A fitted model's guesses for possibly hypothetical materials

Q: What does ML-r2SCAN+rVV10 give for C₂H₈Al₂F₆KNO (No. 63)?
A: The vibrational Helmholtz free energy at 1000 K is -29 meV/atom.

Task: estimate the ML-r2SCAN+rVV10 with HSE06 band edges result for As on Sn's site in CdSnP2 (I-42d) (in the growth that favours it most) (remark: further charges may be stable).
Answer: formation energy E_f of the defect with charge -1 for a Fermi level at the top of the valence band 2.86 eV

Task: estimate the ML-r2SCAN result for LaY2Ni3In3 (Amm2).
Answer: total DOS at the Fermi energy 0.81 per eV per atom

Task: estimate the ML-r2SCAN result for Zr2NiMn2SiAl2 (P-4m2).
Answer: ratio of bulk modulus to shear modulus 1.67

Task: estimate the ML-r2SCAN result for YBe15Sn3Au3 (Cmmm).
Answer: total DOS at the Fermi energy calculated with SOC 0.178 per eV per atom

Task: estimate the ML-r2SCAN result for Ca₂Ag₃Sn₆Ge₄As₅ (No. 143).
Answer: ε″ (interband, 1 eV) 13.0

Task: estimate the ML-r2SCAN result for Ba2Zn3Si6 (P-1).
Answer: ε″ (interband, 0.5 eV) 24.3

Q: What does ML-r2SCAN give for Rb₂GeTe₃O₁₂ (No. 166)?
A: The c-axis electron effective mass is 0.30 mₑ.